Estimates for ideal, clean interfaces

When P4/mmm NbIr(101) on R-3c GaBO3(10-11) is calculated with estimated r2SCAN+rVV10 (remark: this method failed a lab check: work of separation), the work of separation is 1.96 J/m². When rhombohedral Ni3Se2(10-11) deposited on hexagonal PtSn(10-11) is calculated with estimated r2SCAN+rVV10, the work of separation is 1.6 J/m². We ran estimated r2SCAN+rVV10 on P63/mmc Ru(0001) on C2/m MgMoO4(110) (remark: this method failed a lab check: work of separation) and found that its work of separation is 0.9 J/m². We ran estimated r2SCAN+rVV10 on hexagonal ZrB2(0001) deposited on rhombohedral KSmS2(0001) (remark: this method failed a lab check: work of separation) and found that its work of separation is 0.59 J/m². When cubic KCl(100) deposited on tetragonal InGaSb2(100) [zincblende (110)] is calculated with estimated r2SCAN+rVV10, the work of separation is 0.25 J/m². We ran estimated r2SCAN+rVV10 on V(110) on an anatase-type TiO2(001) substrate (remark: this method failed a lab check: a work of adhesion's change between two substrates) and found that its work of separation is 2.99 J/m². When CsCl-type NdHg(100) deposited on tetragonal Nb5Si3(110) is calculated with estimated r2SCAN+rVV10, the work of separation is 2.89 J/m². When Fddd TiSi2(001) on P3121 IrGe4(0001) is calculated with estimated r2SCAN+rVV10, the work of separation is 2.77 J/m². When pyrochlore Bi2Ru2O7(111) deposited on trigonal HfS2(0001) is calculated with estimated r2SCAN+rVV10 (remark: this method failed a lab check: work of separation), the work of separation is 0.77 J/m². We ran estimated r2SCAN+rVV10 on hexagonal NbAu2(11-20) deposited on tetragonal Cu2ZnGeS4(001) (remark: this method failed a lab check: work of separation) and found that its work of separation is 1.35 J/m². When tetragonal MnAl(001) deposited on hexagonal Zr5Al3C(0001) is calculated with estimated r2SCAN+rVV10, the work of separation is 3.51 J/m². When tetragonal Zr5Te4(100) deposited on cubic AuZn(111) is calculated with estimated r2SCAN+rVV10, the work of separation is 1.28 J/m². We ran estimated r2SCAN+rVV10 on cubic VH2(111) deposited on rhombohedral Ba3As2O8(0001) (remark: this method failed a lab check: work of separation) and found that its work of separation is 0.38 J/m². We ran estimated r2SCAN+rVV10 on rhombohedral Ba2BiSbO6(11-20) deposited on trigonal TiS2(0001) and found that its work of separation is 0.35 J/m². When tetragonal BaTe3(100) deposited on rhombohedral RbHoO2(0001) is calculated with estimated r2SCAN+rVV10, the work of separation is 0.37 J/m². We ran estimated r2SCAN+rVV10 on cubic Sc3InN(100) deposited on orthorhombic VB(010) and found that its work of separation is 3.35 J/m².